Machine-learning estimates, not calculations

ML-estimated r2SCAN+rVV10 run on rhombohedral PtTe (0001)/cubic ZnSe (111)A (remark: this method failed a lab check: work of separation) finished: work of interfacial separation = 0.52 J/m^2
ML-estimated r2SCAN+rVV10 run on Cd (0001) bonded to Ti2N (111) (remark: this method has passed no lab check, and failed one on pairs that react) finished: work of separation (WoS) = 1.71 J/m^2
ML-estimated r2SCAN+rVV10 run on cubic LuS (100)/3C-Ag (111) finished: work of interfacial separation = 1.51 J/m^2
ML-estimated r2SCAN+rVV10 run on face-centered cubic Au (111)/cubic BaTe (100) (remark: this method failed a lab check: work of separation) finished: work of interfacial separation = 0.92 J/m^2